Values estimated by a neural network for materials that may not exist (not first-principles results).

crystal	symmetry	case	theory	remark	transition level above valence band (0/-1) [eV]
Zn<sub>2</sub>Si<sub>2</sub>As<sub>3</sub>P	C2	Li<sub>Zn</sub> center	ML-r2SCAN with HSE06 band edges	further charges may be stable	0.0
LiY2AgSe4	P212121	F on Se's site	ML-HSE06 hybrid DFT	further charges may be stable	2.2
P<sub>2</sub>Te<sub>2</sub>O<sub>9</sub>	Cc	F<sub>O</sub> center	ML-HSE06 hybrid DFT	further charges may be stable	4.0
TlCuTiTe<sub>3</sub>	P2<sub>1</sub>/m	Sn<sub>Tl</sub> center	ML-r2SCAN with HSE06 band edges	further charges may be stable	0.4
dicalcium aluminate (Ca<sub>2</sub>Al<sub>2</sub>O<sub>5</sub>)	Fmmm	Zn<sub>Ca</sub> center	ML-r2SCAN with HSE06 band edges	further charges may be stable	4.7
Tl<sub>2</sub>InAlP<sub>4</sub>	I-4	V<sub>Al</sub> center	ML-r2SCAN+rVV10 with HSE06 band edges	further charges may be stable	1.0
Zr<sub>2</sub>N<sub>2</sub>Se	P6<sub>3</sub>/mmc	C<sub>N</sub> center	ML-r2SCAN with HSE06 band edges	further charges may be stable	0.3
CH10AlFN2O6P2	Cmcm	S on F's site	ML-r2SCAN+rVV10 with HSE06 band edges	further charges may be stable	3.7
rubidium metatitanate (Rb<sub>2</sub>TiO<sub>3</sub>)	Cmcm	V<sub>Rb</sub> center	ML-r2SCAN with HSE06 band edges	further charges may be stable	1.1
tellurium dioxide (TeO<sub>2</sub>)	Pbca	N<sub>O</sub> center	ML-r2SCAN+rVV10 with HSE06 band edges	further charges may be stable	1.0
SnV<sub>2</sub>O<sub>7</sub>	Pa-3	Al<sub>O</sub> center	ML-HSE06 hybrid DFT	further charges may be stable	3.7
Ca<sub>2</sub>GeSiN<sub>4</sub>	I-4	Al<sub>Si</sub> center	ML-HSE06 hybrid DFT	further charges may be stable	0.6